About these data: all values are estimated by a machine-learned model of the named method and are neither calculated nor measured. Some random noise has been added.

ML-HSE06 hybrid DFT puts the binding energy (neutral pair from neutral constituents, positive means attraction) for the vacancy-Fe pair (Va_O–Fe_Y) in cubic yttria (Ia-3) at about 1.77 eV.
Q: What is the ML-r2SCAN meta-GGA segregation energy (final minus initial energy as the dopant leaves the semiconductor interior for the best interface site) for the Ti_i defect at the buried interface of La₂O₃-covered Si(100) (remark: an idealized interface; a learned potential made the glass)? A: -3.01 eV.
Density functional theory with ML-r2SCAN meta-GGA puts the film-substrate work of separation (including relaxation, with the impurity remaining on the surface where it is more stable) for Ag(001) on tetragonal zirconia-structured ZrO₂(001) with 7.7e14 fluorine atoms per square centimetre where the two meet (remark: not checked against measurements) at 1.25 J/m².
We consider Bi(0001)/baddeleyite-structured ZrO₂(001) with 13.0 atoms of phosphorus per square nanometre between film and substrate (remark: not checked against measurements), for which the ML-r2SCAN meta-GGA relaxed separation work (lower of the values for leaving the impurity on the film or on the substrate) is 0.1 J/m².
Entry for the Ge_Al-Mo_i associate in zinc-blende AlAs (F-43m): ML-HSE06 hybrid DFT E_bind (energy cost of separating the pair) for neutral pair from neutral constituents = about 0.5 eV.
The ML-r2SCAN meta-GGA prediction for the energy of segregation (dopant at the optimal interface site minus dopant in the semiconductor) of carbon on a host lattice site at the junction of SnO₂ and Si(100) (remark: an idealized interface; a learned potential made the glass) is -2.2 eV.
If you need the segregation energy (dopant energy at the best interface site minus that inside the semiconductor) for a substitutional sulfur atom at the interface of PrYO₃ on Ge(100) (remark: an idealized interface; a learned potential made the glass), ML-r2SCAN meta-GGA gives about -3.7 eV.
The relaxed separation work (lower of the values for leaving the impurity on the film or on the substrate) for Hf-terminated SrHfO₃(101) covered first with 12.8 nitrogen atoms per square nanometre and then with RuAl(110) (remark: not checked against measurements), according to ML-r2SCAN meta-GGA, is 0.3 J/m².
ML-r2SCAN meta-GGA puts the relaxed separation energy per unit area for an overlayer of Cu(111) on β-gallia-structured Ga₂O₃(100) with 5.7 atoms/nm² of carbon at the buried interface (remark: not checked against measurements) at 0.05 J/m².
ML-r2SCAN meta-GGA predicts the bulk-to-interface transfer energy (dopant energy at the best interface site minus that in the semiconductor) for a substitutional antimony atom at the boundary between Si(110) and a film of ScGa₃ (remark: an idealized interface) to be about -0.90 eV.
For the N-Li pair (N<sub>i</sub>–Li<sub>i</sub>) in theta-aluminum oxide, ML-HSE06 hybrid DFT gives the binding energy E<sub>b</sub> (positive if bound) for neutral defects as 3.8 eV.
For reference, the ML-HSE06 hybrid DFT Eb for neutral defects (positive means attraction) for Bi_Si-O_Si in zinc-blende Si0.5Ge0.5 (atomically ordered alloy) is 0.5 eV.
For the segregation energy per dopant atom for an interface between Nb₃In and Si(111) containing a single silver interstitial (remark: an idealized interface), the ML-r2SCAN meta-GGA value is -2.34 eV.
Q: What is the ML-HSE06 hybrid DFT association energy for neutral defects (positive = bound) for the (Y_{Ge}–B_{Ge}) defect complex in zinc-blende Si₀.₅Ge₀.₅ (atomically ordered alloy)? A: 0.8 eV.
For reference, the ML-HSE06 hybrid DFT binding energy (positive if they attract) (between neutral defects) for interstitial Al paired with a substitutional vanadium atom in diamond-cubic Ge (Fd-3m, no. 227) is 1.49 eV.
With exchange and correlation described by ML-r2SCAN+rVV10, the work of separation (relaxed separated slabs minus the joined interface, per unit area, with the impurity on its preferred side) for Ag(111) on IrO₂(100) with 9.9 sulfur atoms per square nanometre where the two meet (remark: this method has passed no lab check, and failed one on pairs that react) is 0.8 J/m².
Result for Sn(100) on W-terminated WC(0001) with 3.4e14 hydrogen atoms per square centimetre trapped beneath the film (remark: not checked against measurements), ML-r2SCAN meta-GGA level, relaxed work of separation (impurity left on the energetically preferred surface): about 2.3 J/m².
